Output of a DFT surrogate for known or invented materials (not simulated directly)

Calculations on I41/amd Mg2NF(001) on F-43m CdTe(110), fit 2 with ML-r2SCAN+rVV10 (remark: this method failed a lab check) yield a work of separation W_sep of 0.41 J/m2.

Calculations on In1 Rb1 Se4 Y2 [R3̄m, No. 166] with ML-r2SCAN+rVV10 (remark: without LO-TO splitting) yield a maximum zone-center phonon frequency (no LO-TO splitting) of 203 cm⁻¹.

With ML-r2SCAN+rVV10, we obtain for In1 La1 Se3 [P2₁/m, No. 11] (at 300 K) a lattice contribution to thermal conductivity in the isotopically pure limit of 1.24 W m⁻¹ K⁻¹.

Calculations on non-crystalline Si₀.₅₂Al₀.₃Ta₀.₁₈O₁.₉₄ with an ML model of a learned potential yield a ρ of 3.25 g/cm³.